Surrogate-model predictions

Calculations on a cubic MgAg(110)/monoclinic Gd<sub>3</sub>BiO<sub>3</sub>(100) junction with estimated r²SCAN+rVV10 (remark: this method failed a lab check: work of separation) yield an ideal work of separation of 1.2 J m⁻².
Calculations on a hexagonal NbN(10-10)/cubic KMgF<sub>3</sub>(110) junction with estimated r²SCAN+rVV10 (remark: this method failed a lab check: work of separation) yield an ideal work of separation of 0.5 J m⁻².
With estimated r²SCAN+rVV10, we obtain for a fcc Pt(100)/rhombohedral RbSmS<sub>2</sub>(11-20) junction (remark: this method failed a lab check: work of separation) an ideal work of separation of 1.8 J m⁻².
With estimated r²SCAN+rVV10, we obtain for a rhombohedral Ti<sub>8</sub>C<sub>5</sub>(0001)/rhombohedral PtTe(0001) junction an ideal work of separation of 2.8 J m⁻².
With estimated r²SCAN+rVV10, we obtain for an antifluorite Na<sub>2</sub>O(110)/cubic CdF<sub>2</sub>(110) junction an ideal work of separation of 1.9 J m⁻².
With estimated r²SCAN+rVV10, we obtain for a rhombohedral Sb<sub>2</sub>TeSe<sub>2</sub>(0001)/rhombohedral Bi<sub>2</sub>Se<sub>3</sub>(0001) junction an ideal work of separation of 0.3 J m⁻².
Calculations on a bcc Cr(100)/bcc Na(110) junction with estimated r²SCAN+rVV10 yield an ideal work of separation of 1 J m⁻².
Calculations on a half-Heusler LiAlSi(100)/kesterite Cu<sub>2</sub>ZnGeTe<sub>4</sub>(001) junction with estimated r²SCAN+rVV10 yield an ideal work of separation of 1.8 J m⁻².
With estimated r²SCAN+rVV10, we obtain for a cubic GaSb(110)/rhombohedral ZnTiO<sub>3</sub>(10-14) junction an ideal work of separation of 0.5 J m⁻².
Calculations on P4/mbm Nb3B2(110) on I-42d AgInS2(101) with estimated r²SCAN+rVV10 (remark: this method failed a lab check: work of separation) yield an ideal work of separation of 3 J m⁻².
Calculations on the In(101)–InTaO<sub>4</sub>(−111) interface with estimated r²SCAN+rVV10 (remark: this method failed a lab check: a work of adhesion's change between two substrates) yield an ideal work of separation of 0.7 J m⁻².
Calculations on the Os(0001)–Ta-ended Ta<sub>2</sub>AlC(0001) interface with estimated r²SCAN+rVV10 (remark: this method has passed no lab check, and failed one on pairs that react) yield an ideal work of separation of 6.1 J m⁻².
With estimated r²SCAN+rVV10, we obtain for Pm-3n V3Sn(100) on Fd-3m Bi2Ir2O7(100) an ideal work of separation of 4.7 J m⁻².
Calculations on an orthorhombic Cu<sub>2</sub>GeTe<sub>3</sub>(010)/hexagonal Zr<sub>5</sub>Al<sub>3</sub>C(10-11) junction with estimated r²SCAN+rVV10 yield an ideal work of separation of 2.2 J m⁻².
With estimated r²SCAN+rVV10, we obtain for a tetragonal MnIr(112)/orthorhombic Mo<sub>2</sub>C(010) junction an ideal work of separation of 4.3 J m⁻².
Calculations on P6/mmm YCo5(11-21) on P63/mmc Ru(10-10) with estimated r²SCAN+rVV10 yield an ideal work of separation of 4.4 J m⁻².
With estimated r²SCAN+rVV10, we obtain for the TiAl(101)–TaC(110) interface (remark: this method has passed no lab check, and failed one on pairs that react) an ideal work of separation of 4.4 J m⁻².
Calculations on Cmcm CaPtO3(110) on Fd-3m Gd2Ti2O7(110) with estimated r²SCAN+rVV10 yield an ideal work of separation of 1.4 J m⁻².
Calculations on a bcc W(110)/cubic ScAs(100) junction with estimated r²SCAN+rVV10 yield an ideal work of separation of 2.8 J m⁻².
With estimated r²SCAN+rVV10, we obtain for an orthorhombic PtGe<sub>2</sub>(110)/cubic RuAl(110) junction an ideal work of separation of 3.1 J m⁻².
With estimated r²SCAN+rVV10, we obtain for a cubic CsHgF<sub>3</sub>(110)/tetragonal AlInP<sub>2</sub>(112) [zincblende (110)] junction an ideal work of separation of 1.7 J m⁻².
With estimated r²SCAN+rVV10, we obtain for Cu(111) on In2O3(110) (bixbyite structure) (remark: this method failed a lab check: a work of adhesion's change between two substrates) an ideal work of separation of 1.7 J m⁻².
With estimated r²SCAN+rVV10, we obtain for Im-3m W(100) on R-3m YOF(0001) (remark: this method failed a lab check: work of separation) an ideal work of separation of 1.1 J m⁻².
Calculations on an orthorhombic IrSi(011)/α-Pt<sub>2</sub>Si(101) junction with estimated r²SCAN+rVV10 yield an ideal work of separation of 2.5 J m⁻².